Task: estimate the ML-DFT-HSE06 result for the Ca2Zr3O8(100) surface (C2/m) (from the bulk band edges).
Answer: ionisation energy 5.3 eV

Task: estimate the ML-DFT-HSE06 result for the (001) face of lead metaniobate (PbNb2O6) (C2/c) (from the bulk band edges).
Answer: ionisation energy 7.3 eV

Task: estimate the ML-DFT-HSE06 result for the (010) surface of LiGaP4O12 (Pbcn) (from the bulk band edges).
Answer: ionisation energy 10.7 eV

Task: estimate the ML-DFT-HSE06 result for the ordered Hf0.4Zr0.6SiO4(101) surface (I4_1/amd) (from the bulk band edges).
Answer: ionisation energy 8.0 eV

Q: What does ML-DFT-HSE06 give for the (010) surface of Mg4Si2O7(OH)2 (Imm2) (from the bulk band edges)?
A: The ionisation energy is 7.4 eV.

Q: What does ML-DFT-HSE06 give for the Ag4Hf3S8(110) surface (P2_13) (from the bulk band edges)?
A: The ionisation energy is 6.5 eV.

Q: What does ML-DFT-r2SCAN give for the Y2ThSi12O4(01-12) surface (R-3m) (from the bulk band edges)?
A: The ionisation energy is 4.3 eV.

Task: estimate the ML-DFT-HSE06 result for the (11-1) face of barium titanate (BaTiO3) (P2_1/m) (from the bulk band edges).
Answer: ionisation energy 6.9 eV

Task: estimate the ML-r2SCAN+rVV10 result for the Mg2OF2(203) surface (C2/m) (from the bulk band edges).
Answer: ionisation energy 6.3 eV

Q: What does ML-DFT-r2SCAN give for the Si8C7ONH(10-12) surface (P3m1) (from the bulk band edges)?
A: The ionisation energy is 5.8 eV.

Task: estimate the ML-DFT-HSE06 result for the (011) face of chromium(III) fluoride (CrF3) (Pnma) (from the bulk band edges).
Answer: ionisation energy 10.4 eV

Task: estimate the ML-DFT-r2SCAN result for the (100) surface of La2AlP3 (Pnma) (from the bulk band edges).
Answer: ionisation energy 4.3 eV

Task: estimate the ML-DFT-HSE06 result for the (310) surface of Li3SbO4 (I-43m) (from the bulk band edges).
Answer: ionisation energy 7.6 eV

Task: estimate the ML-DFT-HSE06 result for the (021) surface of LiZnGaF6 (Cm) (from the bulk band edges).
Answer: ionisation energy 11.0 eV

Task: estimate the ML-DFT-r2SCAN result for the (110) surface of HgZn15Si16N32 (P1) (from the bulk band edges).
Answer: ionisation energy 6.1 eV

Q: What does ML-r2SCAN+U give for the (110) face of barium pyroarsenate (Ba2As2O7) (C2/m) (from the bulk band edges)?
A: The ionisation energy is 5.9 eV.

Q: What does ML-DFT-HSE06 give for the Sc3FeO6(3-2-12) surface (R-3) (from the bulk band edges)?
A: The ionisation energy is 6.6 eV.

Task: estimate the ML-DFT-HSE06 result for the Bi3AsS6(110) surface (Cmc2_1) (from the bulk band edges).
Answer: ionisation energy 6.0 eV

Task: estimate the ML-DFT-HSE06 result for the Pd3Se2S8(0001) surface (P-3m1) (from the bulk band edges).
Answer: ionisation energy 6.4 eV

Q: What does ML-DFT-r2SCAN give for the (20-1) surface of Tl2TiO6 (C2/m) (from the bulk band edges)?
A: The ionisation energy is 6.9 eV.

Task: estimate the ML-DFT-HSE06 result for the Sr2Al2SnTe2(10-1) surface (C2) (from the bulk band edges).
Answer: ionisation energy 4.1 eV

Q: What does ML-DFT-HSE06 give for the Na4V4O8Mn4H4·2H2O(100) surface (C2/c) (from the bulk band edges)?
A: The ionisation energy is 3.3 eV.

Q: What does ML-DFT-r2SCAN give for the K3CdAsP10(100) surface (Pnma) (from the bulk band edges)?
A: The ionisation energy is 4.4 eV.

Task: estimate the ML-DFT-HSE06 result for the (010) surface of Ga2S3 (P21/c) (from the bulk band edges).
Answer: ionisation energy 6.9 eV